Q: What does ML-r²SCAN give for LaPtRu in Imma?
A: The daylight transmission at 10 nm thickness is 19.0 %.

Q: What does ML-DD-r2SCANH with spin-orbit coupling give for Sn₆ZrO₈ in F4̄3m, no. 216?
A: The energy by which the lowest direct gap exceeds the band gap with the DD-r2SCANH functional is 0.159 eV.

Task: estimate the ML-r²SCAN result for LaAu3Zn5 in P4mm.
Answer: interband imaginary permittivity ε″ at 0.5 eV 116

Q: What does ML-r²SCAN give for ZrU₂S₅ in Pnma, no. 62?
A: The single-crystal elastic constant C13 is 54 GPa.

Task: estimate the ML-PBE0 result for NbSc₂CsO₆ in C2/m, no. 12.
Answer: magnetization M 0.000 μB/atom

Task: estimate the ML-r2SCAN+rVV10 result for the orthorhombic Ca₃SiO (001)/orthorhombic Si₂N₂O (110) interface.
Answer: interfacial dipole energy -2.12 eV

Q: What does ML-r2SCAN+rVV10 give for Y₄AsHO₈ in P1̄, no. 2?
A: The single-crystal elastic constant C66 is 65.3 GPa.

Q: What does ML-r2SCAN shifted to the HSE06 gap give for SnAcPO₆ in P3̄1c, no. 163?
A: The static index of refraction (electronic only) is 1.82.

Task: estimate the ML-r2SCAN shifted to the HSE06 gap result for CuZn₄ZrNaTe₃Se₄ in Cmcm, no. 63.
Answer: long-wavelength birefringence 0.238

Task: estimate the ML-r2SCAN+U result for Al₁₀Ni₃O₁₈ in P3̄, no. 147.
Answer: energy separation to the next conduction band of the same spin 0.01 eV

Q: What does ML-r²SCAN give for ZnMg₁₁Ba in C2/m, no. 12?
A: The imaginary part of the dielectric constant at a wavelength of 633 nm is 17.0.

Task: estimate the ML-r2SCAN+rVV10 shifted to the HSE06 gap result for KCsCl₆ in P2/m, no. 10.
Answer: direct absorption coefficient at 589 nm 0.0 per μm